Machine-learning estimates, not calculations

compound  method  remark  work of separation [J/m²]
film of cubic AuZn(110) on hexagonal Mg(0001)  ML-r2SCAN+rVV10  -  2.09
film of tetragonal SrTiN$_2$(001) on cubic SiGe(110)  ML-r2SCAN+rVV10  -  0.76
Pm-3m VIr3(111) on Pm-3m ScRh3(111)  ML-r2SCAN+rVV10  -  5.57
P6/mmm SrPd5(0001) on F-43m CdTe(111)B  ML-r2SCAN+rVV10  this method failed a lab check: work of separation  1.81
film of rhombohedral MoB$_2$(10-14) on orthorhombic CaZrO$_3$(001)  ML-r2SCAN+rVV10  this method failed a lab check: work of separation  1.71
film of B$_{27}$-TiB(101) on tetragonal YSi$_2$(101)  ML-r2SCAN+rVV10  -  3.87
film of AlB2-type YSi$_2$(10-10) on monoclinic HfTe$_3$(001)  ML-r2SCAN+rVV10  -  0.52
film of orthorhombic Nb$_2$C(011) on cubic CoGa(110)  ML-r2SCAN+rVV10  -  2.66
Hf(0001) on B-ended ScB2(11−21) (aluminium diboride structure)  ML-r2SCAN+rVV10  this method has passed no lab check, and failed one on pairs that react  4.99
Cmcm Pd3Te2(110) on P63/mmc PtSn(10-11)  ML-r2SCAN+rVV10  -  2.11
film of bcc Li(111) on tetragonal BaZrN$_2$(001)  ML-r2SCAN+rVV10  this method failed a lab check: work of separation  0.88
orthorhombic ScAlN₂ (010) [wurtzite (10-10)]/rhombohedral RbLaS₂ (101̄1) interface  ML-r2SCAN+rVV10  -  1.13